However they are worded, all statements below give machine-learned estimates of the named method's results, not calculations or measurements. Some random noise has been added.

Estimated work of separation for an overlayer of Sn(100) on Ti-ended Ti2GaC(0001) (211 MAX structure) with a sheet density of 8.2e14 N atoms per cm² at the buried interface (remark: not checked against measurements) (surrogate r2SCAN): 0.9 J/m².
For the binding energy (energy released when two neutral defects form a neutral pair) for HfO2 (Pca21) containing an empty Hf lattice site and the Na-on-Hf substitution as nearest neighbours, the surrogate HSE06 value is 0.6 eV.
Entry for Ba on a host lattice site with vanadium on a host lattice site as its nearest neighbour in germanium: surrogate HSE06 binding energy (drop in energy from two distant neutral defects to one neutral pair) = about 2.6 eV.
If surrogate HSE06 is used for a cluster of three Sb substituted next to a vacancy in Si (Fd-3m), the resulting total binding energy (fully separated minus clustered, neutral charge states throughout) is 4.75 eV.
We consider the H_O substitutional defect in the first coordination shell of a single O vacancy in CeO2 (Fm-3m), for which the surrogate HSE06 pairing energy (isolated neutral defects minus neutral pair, positive if bound) is 1.67 eV.
Within the surrogate r2SCAN approximation, the relaxed film-substrate work of separation for Pb(001) bonded to Ti-ended 211 MAX-type Ti2AlC(0001) with Mg impurities at 1.3e15 cm⁻² in between (remark: not checked against measurements) takes the value 1.4 J/m2.
The surrogate HSE06 pair binding energy for F substituting for Ge and Be at a site normally held by Ge on neighbouring sites in Ge (remark: all defects neutral) is about 1.6 eV.
Note on the S2Al2V complex in Si (Fd-3m): total complex binding energy (summed formation energies of the neutral constituents minus that of the neutral cluster) with surrogate HSE06 is 7.8 eV.
We report the surrogate r2SCAN segregation energy (energy change on moving the dopant from inside the semiconductor to its most stable interface site) for the TiAl2/Si(001) heterointerface hosting a single Cr interstitial (remark: an idealized interface) as -2.1 eV.
What does surrogate HSE06 give for the pair binding energy (energy of the isolated neutral defects minus that of the neutral pair) of As at a site normally held by C with the Cd_Si substitutional defect as its nearest neighbour in 3C-SiC? 2.1 eV.
For the In(101)/rock salt-type HfN(001) junction incorporating O at a coverage of 1.08 ML (remark: this method has passed no lab check, and failed one on pairs that react), the relaxed interfacial work of separation expected from surrogate r2SCAN+rVV10 is about 1.4 J/m2.
Going by surrogate HSE06, the defect binding energy (pair and separate parts all uncharged, positive means bound) for a defect pair in anatase TiO2 with a single Pd interstitial next to P on the O sublattice should be 2.6 eV.
As for the Ag(111)/Ti-ended 211 MAX-type Ti2AlC(0001) interface after the addition of S at 2/3 monolayer coverage (remark: not checked against measurements), the work of adhesion (energy per area to part the interface into relaxed surfaces, leaving the impurity where the energy is lower) with surrogate r2SCAN comes out at 0.8 J/m².
